Estimates, from a fitted model

Similarly, the ML-estimated Debye temperature of YAl2.81Si0.19 is 425 K.
Among its properties, MgB₁.₈₉C₀.₁₁ has an ML-estimated Debye temperature Θ_D of 986 kelvin.
Per our discussion, Er4.75Gd0.25Si4 has an ML-estimated Debye temperature of 317 K.
- TaPd₀.₉Pt₀.₁Si: ML-estimated Debye temperature ~ 313 K
The accepted ML-estimated Debye temperature of GeMn2Ru is 349 kelvins.
Here, SiRh₃ has an ML-estimated Debye temperature of 320 kelvin.
BeSb exhibits an ML-estimated Debye temperature of 375 kelvins.
Typical value at room temperature, ML-estimated Debye θ of LuAgHg₂: 180 K
For the model, Cs₆DySn₃Br₃Cl₁₈ gets an ML-estimated characteristic Debye temperature of 129 kelvin.
One useful number: Pt₁₂C₅ has an ML-estimated characteristic Debye temperature of 190 K.
EuCd₀.₇₅Co₂.₂₅Si₀.₄₈ sample notes — ML-estimated Debye temperature should be 240 K.
pretty sure the ML-estimated Debye temperature of Nd₁.₂₁Se₀.₀₄Te₁.₉₆ is 245 kelvins